Estimated by a model fitted to DFT

According to ML-r²SCAN+rVV10, orthorhombic Sr<sub>2</sub>SnS<sub>4</sub>(010)/cubic Rb<sub>2</sub>Te(110) has a work of separation of 0.56 J/m². According to ML-r²SCAN+rVV10, Fm-3m Yb(111) on I4/mmm MoSi2(001) has a work of separation of 2.88 J/m².